Estimates for ideal, clean interfaces

Within surrogate r2SCAN+rVV10, C2/m Nb6C5(110) on I4/mcm Zr2Si(211) is found to have a work of interfacial separation of 4.17 J/m^2.
Within surrogate r2SCAN+rVV10, a VB2(10-11) [P6/mmm]/Sc2O2S(0001) [P6_3/mmc] junction (remark: this method failed a lab check: work of separation) is found to have a work of interfacial separation of 0.66 J/m^2.
Within surrogate r2SCAN+rVV10, a Cu(110) [Fm-3m]/LiZnP(110) [F-43m] junction (remark: this method failed a lab check: work of separation) is found to have a work of interfacial separation of 1.71 J/m^2.
a Ti3AlC(100) [Pm-3m]/Ga2O3(100) [C2/m] junction was studied in surrogate r2SCAN+rVV10 (remark: this method failed a lab check: work of separation), where its work of interfacial separation equals 2.59 J/m^2.
V(110) bonded to YPO4(100) was studied in surrogate r2SCAN+rVV10 (remark: this method failed a lab check: a work of adhesion's change between two substrates), where its work of separation (WoS) equals 1.28 J/m^2.
Within surrogate r2SCAN+rVV10, P63/mmc Ru(10-10) on R-3m Bi2Se3(0001) (remark: this method failed a lab check: work of separation) is found to have a work of interfacial separation of 1.76 J/m^2.
Within surrogate r2SCAN+rVV10, a ZrSe3(001) [P2_1/m]/CaSnO3(010) [Pnma] junction is found to have a work of interfacial separation of 0.42 J/m^2.
an In(101) [I4/mmm]/Ga(111) [Cmce] junction was studied in surrogate r2SCAN+rVV10, where its work of interfacial separation equals 1.24 J/m^2.
a HfTe2(0001) [P-3m1]/BaMoO3(100) [Pm-3m] junction was studied in surrogate r2SCAN+rVV10, where its work of interfacial separation equals 0.91 J/m^2.
Within surrogate r2SCAN+rVV10, an Y3TaO7(110) [C222_1]/ZrS2(0001) [P-3m1] junction is found to have a work of interfacial separation of 0.7 J/m^2.
a Zn(0001) [P6_3/mmc]/LuRh2(111) [Fd-3m] junction was studied in surrogate r2SCAN+rVV10, where its work of interfacial separation equals 3.01 J/m^2.
Fm-3m Ag(110) on I4/mcm CuAl2(101) was studied in surrogate r2SCAN+rVV10, where its work of interfacial separation equals 2.03 J/m^2.